Task: estimate the ML-r2SCAN result for tetragonal Zr6Ni3BiSb7 (P4_1).
Answer: room-temperature resistivity 54 μΩ·cm

Task: estimate the ML-r2SCAN result for tetragonal Y3CrPd12 (P4/mmm).
Answer: room-temperature resistivity 22 μΩ·cm

Q: What does ML-r2SCAN give for hexagonal Er (P6/mmm)?
A: The room-temperature resistivity is 51 μΩ·cm.

Q: What does ML-r2SCAN give for Zr2Al (I4/mcm)?
A: The room-temperature resistivity is 49 μΩ·cm.

Task: estimate the ML-PBEsol result for orthorhombic TbIrSi (Pnma).
Answer: room-temperature resistivity 64 μΩ·cm

Task: estimate the ML-PBEsol with spin–orbit coupling result for tetragonal ZrH2 (I4/mmm).
Answer: room-temperature resistivity 17 μΩ·cm

Task: estimate the ML-PBEsol result for cubic Co2MnGa (Fm-3m).
Answer: room-temperature resistivity 33 μΩ·cm

Task: estimate the ML-PBEsol with spin–orbit coupling result for Zr12Pd7Pt40Au9 (Fm-3m).
Answer: room-temperature resistivity 39 μΩ·cm

Q: What does ML-r2SCAN give for trigonal TaFe4 (P-31c)?
A: The room-temperature resistivity is 35 μΩ·cm.

Task: estimate the ML-r2SCAN result for orthorhombic ZnW2O5 (Cmmm).
Answer: room-temperature resistivity 38 μΩ·cm

Task: estimate the ML-r2SCAN result for rhombohedral CoGaGe (R-3m).
Answer: room-temperature resistivity 22 μΩ·cm

Task: estimate the ML-r2SCAN result for orthorhombic LuAl2 (Imma).
Answer: room-temperature resistivity 20 μΩ·cm

Task: estimate the ML-PBEsol result for Ta15Zn6NiPt6 (P4332).
Answer: room-temperature resistivity 136 μΩ·cm

Task: estimate the ML-r2SCAN result for tetragonal FeCoRh2 (P4/mmm).
Answer: room-temperature resistivity 7 μΩ·cm

Q: What does ML-PBEsol give for orthorhombic Y4Zn3Ga (Pmm2)?
A: The room-temperature resistivity is 76 μΩ·cm.

Q: What does ML-PBEsol give for Al4CoB4Ru3 (P-4m2)?
A: The room-temperature resistivity is 22 μΩ·cm.

Q: What does ML-r2SCAN give for Ta2MoC2 (R3m)?
A: The room-temperature resistivity is 21 μΩ·cm.

Task: estimate the ML-r2SCAN result for orthorhombic LaRh2Si (Pnma).
Answer: room-temperature resistivity 89 μΩ·cm

Q: What does ML-r2SCAN give for rhombohedral GeIr8Ru3O28 (R3m)?
A: The room-temperature resistivity is 75 μΩ·cm.

Task: estimate the ML-r2SCAN result for ZrNb3S6 (P6322).
Answer: room-temperature resistivity 74 μΩ·cm

Task: estimate the ML-r2SCAN result for tetragonal Al4Sb3Se (I-42m).
Answer: room-temperature resistivity 41 μΩ·cm

Q: What does ML-r2SCAN give for orthorhombic LiCaNi2Ge2 (Pmn2_1)?
A: The room-temperature resistivity is 26 μΩ·cm.

Task: estimate the ML-r2SCAN result for orthorhombic Y3Pt4In4 (Cmm2).
Answer: room-temperature resistivity 47 μΩ·cm

Q: What does ML-PBEsol give for orthorhombic La3PdAg3 (Imm2)?
A: The room-temperature resistivity is 70 μΩ·cm.

Task: estimate the ML-PBEsol with spin–orbit coupling result for Se3Pt (Pm-3n).
Answer: room-temperature resistivity 47 μΩ·cm

Q: What does ML-PBEsol give for hexagonal LaAl3Ru3Pt2 (P6_3/mmc)?
A: The room-temperature resistivity is 33 μΩ·cm.

Q: What does ML-PBEsol give for Mn3FeAl4 (P4/mmm)?
A: The room-temperature resistivity is 23 μΩ·cm.

Q: What does ML-r2SCAN give for tetragonal V10Si2Ge7Os15 (P4/nmm)?
A: The room-temperature resistivity is 38 μΩ·cm.

Q: What does ML-r2SCAN give for Ti9In2Ga (P4/mmm)?
A: The room-temperature resistivity is 65 μΩ·cm.

Task: estimate the ML-PBEsol with spin–orbit coupling result for tetragonal YAgSb2 (P4/nmm).
Answer: room-temperature resistivity 22 μΩ·cm

Q: What does ML-r2SCAN give for monoclinic Ce2WMoN6 (P2_1/c)?
A: The room-temperature resistivity is 100 μΩ·cm.

Task: estimate the ML-r2SCAN result for ZrTe (Pnma).
Answer: room-temperature resistivity 75 μΩ·cm